# Output of a DFT surrogate for known or invented materials (not simulated directly)

amorphous Al81Ti19 oxide
functional: ML-r2SCAN meta-GGA
remark: a learned potential made the glass
static dielectric constant ε0: 11

amorphous Sc0.77Ba0.16Zr0.07O1.46
functional: ML-r2SCAN meta-GGA
remark: a learned potential made the glass
static dielectric constant ε0: 19

amorphous Si62Zn16Al13P9 oxide
functional: ML-r2SCAN meta-GGA
remark: a learned potential made the glass
static dielectric constant ε0: 5.0

amorphous As0.3Se0.28Ge0.26Nb0.16
functional: ML-r2SCAN meta-GGA
remark: a learned potential made the glass
static dielectric constant ε0: 18

amorphous Co48Si37Zn15 oxide
functional: ML-r2SCAN meta-GGA
remark: a learned potential made the glass
static dielectric constant ε0: 8

amorphous Al0.41Zr0.35Hf0.24O1.8
functional: ML-r2SCAN meta-GGA
remark: a learned potential made the glass
static dielectric constant ε0: 17

amorphous Ge37As11Te52
functional: ML-r2SCAN meta-GGA
remark: a learned potential made the glass
static dielectric constant ε0: 26

amorphous Hf0.68Y0.19Al0.13O1.84
functional: ML-r2SCAN meta-GGA
remark: a learned potential made the glass
static dielectric constant ε0: 18

amorphous Si65H35 at 2.041 g/cm³
functional: ML-r2SCAN meta-GGA
remark: a learned potential made the glass
static dielectric constant ε0: 12

amorphous La0.84Y0.11Hf0.05O1.52
functional: ML-r2SCAN meta-GGA
remark: a learned potential made the glass
static dielectric constant ε0: 26

amorphous Se0.46As0.29Al0.25
functional: ML-r2SCAN meta-GGA
remark: a learned potential made the glass
static dielectric constant ε0: 11

amorphous P13Se66Te21
functional: ML-r2SCAN meta-GGA
remark: a learned potential made the glass
static dielectric constant ε0: 16

amorphous Ti69Ba31 oxide
functional: ML-r2SCAN meta-GGA
remark: a learned potential made the glass
static dielectric constant ε0: 20

amorphous Sn81Ga19 oxide
functional: ML-r2SCAN meta-GGA
remark: a learned potential made the glass
static dielectric constant ε0: 14

amorphous Te0.68Zn0.28Ti0.04O1.72
functional: ML-r2SCAN meta-GGA
remark: a learned potential made the glass
static dielectric constant ε0: 19

amorphous Ca0.4Si0.33Al0.27O1.47
functional: ML-r2SCAN meta-GGA
remark: a learned potential made the glass
static dielectric constant ε0: 9